Every entry in this file is a machine-learned estimate of what the listed functional would return, not a calculated or measured result. Some random noise has been added.

The estimated HSE06 hybrid DFT association energy (energy released on pairing) for neutral pair from neutral constituents for a pair made of an O vacancy and Pd at the Zr position in monoclinic ZrO2 (No. 14) is 5.0 eV.
At the estimated r2SCAN meta-GGA level, the dopant segregation energy (positive if the dopant prefers the semiconductor interior to every interface site) for the CoAl/Si(001) interface with substitutional carbon (remark: an idealized interface) is -0.3 eV.
Note on a film of Ir(111) on CaWO4(001) (scheelite type) with boron at 0.69 monolayer coverage at the interface (remark: not checked against measurements): work of separation (relaxed separated slabs minus the joined interface, per unit area, with the impurity on its preferred side) with estimated r2SCAN meta-GGA is 1.0 J/m2.
As for an interface between Er and Si(110) containing substitutional magnesium on the Si site (remark: an idealized interface), the segregation energy with estimated r2SCAN meta-GGA comes out at about -4.0 eV.
For interstitial nickel sitting between the NbGe2 film and the Si(111) surface (remark: an idealized interface), the dopant segregation energy expected from estimated r2SCAN meta-GGA is about -1.6 eV.
For a system consisting of the Va$_{S}$–La$_{Zn}$ center in cubic ZnS, the estimated HSE06 hybrid DFT binding energy (positive if they attract) (between neutral defects) is 1.31 eV.
Modelling In(101) on NbSi2(0001) (C40 type) with 1.3e15 nitrogen atoms per square centimetre where the two meet (remark: not checked against measurements) with estimated r2SCAN meta-GGA, one finds that the relaxed work of separation (impurity left on the energetically preferred surface) is 0.6 J/m2.
As for Mo(110) on TaN-terminated Ta2N(10-11) (ε-Fe2N type) with 11.3 atoms/nm² of carbon where the two meet (remark: not checked against measurements), the work of separation with estimated r2SCAN meta-GGA comes out at 2.7 J/m2.
Note that the estimated r2SCAN meta-GGA work of separation (relaxed, with the impurity staying on whichever surface gives the lower energy) for the interface between Sb(0001) and B-terminated HfB2(0001) (aluminium diboride type) containing 8.8e14 zirconium atoms per square centimetre (remark: not checked against measurements) is about 2.2 J/m2.
Our estimated r2SCAN+rVV10 estimate of the work of adhesion (energy per area to part the interface into relaxed surfaces, leaving the impurity where the energy is lower) for the interface between Ru(0001) and MoO2(010) (tugarinovite type) containing 9.9 atoms of fluorine per square nanometre (remark: this method has passed no lab check, and failed one on pairs that react) is 1.6 J/m2.
With estimated r2SCAN meta-GGA, the energy of segregation (dopant at the optimal interface site minus dopant in the semiconductor) for the Ti3Rh5 (relaxed from COD 1523696)/Si(110) interface with an extra lithium atom between lattice sites (remark: an idealized interface) is -0.7 eV.
For reference, the estimated r2SCAN meta-GGA relaxed work of separation for V(110) deposited over a sheet density of 1.4e15 carbon atoms per cm² on LaInO3(100) (orthorhombic perovskite type) (remark: not checked against measurements) is 0.82 J/m2.
The estimated HSE06 hybrid DFT data give the binding energy of the complex (neutral defects, positive if bound) for the (Br<sub>O</sub>–Au<sub>i</sub>) defect complex in alpha-Al<sub>2</sub>O<sub>3</sub> as 3.06 eV.
Property: E_b (positive = bound) for neutral pair from neutral constituents; system: a defect pair of indium on the germanium site and lithium on the germanium site (In_Ge–Li_Ge) in zinc-blende SiGe (ordered alloy); estimated HSE06 hybrid DFT value: 1.2 eV.
Estimated HSE06 hybrid DFT predicts the complex binding energy for neutral pair from neutral constituents (positive means attraction) for a N<sub>i</sub>-F<sub>As</sub> pair in cubic BAs to be 4.01 eV.
This section concerns a vacancy of As next to interstitial Sc in CuAu-I ordered InGaAs2 (P-4m2, an ordered alloy), whose E_bind for neutral defects (energy cost of separating the pair) in estimated HSE06 hybrid DFT is 1.49 eV.
